Surrogate-model predictions

Q: What does ML-predicted DFT-HSE06 give for Be on Si's site next to Ti on C's site in 3C-SiC in F-43m?
A: The complex binding energy for Be(Si)[0] + Ti(C)[2+] ⇌ (Be(Si)–Ti(C))[2+] (energy released on pairing) is 2.78 eV.

Task: estimate the ML-estimated DFT-HSE06 result for Zr migration by the interstitial mechanism in Si in Fd-3m (diamond-cubic, charge +2).
Answer: migration barrier 2 eV

Q: What does ML-predicted DFT-HSE06 give for Cu on Hf's site next to Sc on Hf's site in monoclinic HfO2 in P21/c (remark: shallow levels aren't counted)?
A: The E(−/0) - E_VBM is 0.85 eV.

Task: estimate the ML-estimated DFT-HSE06 result for the N-N pair (N(O)–N(i)) in α-quartz SiO2 in P3221, trigonal.
Answer: complex binding energy for neutral pair from neutral constituents (energy released on pairing) 2.66 eV

Q: What does ML-predicted DFT-HSE06 give for the O-Te pair (O(Y)–Te(O)) in cubic Y2O3 (remark: shallow levels aren't counted)?
A: The E(3−/2−) - E_VBM is 4.08 eV.

Q: What does ML-estimated DFT-HSE06 give for O on S's site next to interstitial S in 2H-MoS2 in P63/mmc?
A: The complex binding energy for O(S)[0] + S(i)[+] ⇌ (O(S)–S(i))[+] (energy released on pairing) is 0.62 eV.

Q: What does ML-estimated DFT-HSE06 give for the I-Zr pair (I(O)–Zr(Al)) in sapphire (Al2O3)?
A: The complex binding energy for I(O)[3+] + Zr(Al)[+] ⇌ (I(O)–Zr(Al))[4+] (energy released on pairing) is -0.62 eV.

Task: estimate the surrogate DFT-HSE06 result for the Ru-Co pair (Ru(C)–Co(i)) in C in Fd-3m, cubic (remark: shallow levels aren't counted).
Answer: E(−/0) - E_VBM 4.23 eV

Q: What does ML-predicted DFT-HSE06 give for the Cu-N pair (Cu(i)–N(i)) in beta-Ga2O3 (remark: shallow levels aren't counted)?
A: The E(0/+) - E_VBM is 2.41 eV.

Task: estimate the estimated DFT-HSE06 result for Al on Ge's site next to Mg on Ge's site in rutile GeO2 in P42/mnm.
Answer: complex binding energy for Al(Ge)[0] + Mg(Ge)[+] ⇌ (Al(Ge)–Mg(Ge))[+] (energy released on pairing) 0.8 eV

Task: estimate the ML-estimated DFT-HSE06 result for P on Hf's site next to W on Hf's site in HfZrO4 in Pc (an ordered alloy) (remark: shallow levels aren't counted).
Answer: E_CBM - E(5−/4−) 0.31 eV

Task: estimate the estimated DFT-HSE06 result for Ca migration by the interstitial mechanism in BN in F-43m (zinc-blende, charge +2).
Answer: migration barrier 2.04 eV

Task: estimate the surrogate DFT-HSE06 result for F on O's site next to interstitial C in monoclinic ZrO2 in P21/c (remark: shallow levels aren't counted).
Answer: E_CBM - E(3−/−) 0.06 eV

Task: estimate the surrogate DFT-r2SCAN result for Mn migration by the interstitial mechanism in TiO2 in P42/mnm (rutile, charge +2).
Answer: migration barrier 1.03 eV